SrFeFrCl<sub>6</sub> in #149 / ML-r2SCAN+rVV10 shifted to the HSE06 gap / Δn at 589 nm 0.0132
VAlB<sub>15</sub>C<sub>15</sub> in #159 / ML-r2SCAN shifted to the HSE06 gap / Δn at 589 nm 0.36
Zn<sub>3</sub>S<sub>2</sub>Se in #9 / ML-r2SCAN+rVV10 shifted to the HSE06 gap / Δn at 589 nm 0.0050
ordered PtI<sub>1.2</sub>Cl<sub>0.8</sub> in #58 / ML-r2SCAN+rVV10 shifted to the HSE06 gap / Δn at 589 nm 0.58
LaPbRbCl<sub>6</sub> in #61 / ML-r2SCAN shifted to the HSE06 gap+SOC / Δn at 589 nm 0.026
LiZnGaF6 in P-31c, #163 / ML-r2SCAN shifted to the HSE06 gap / Δn at 589 nm 0.0102
CuSrO<sub>3</sub> in #186 / ML-r2SCAN+U shifted to the HSE06 gap / Δn at 589 nm 0.85
YMo3(BO3)4 in I41 / ML-r2SCAN+U shifted to the HSE06 gap / Δn at 589 nm 0.055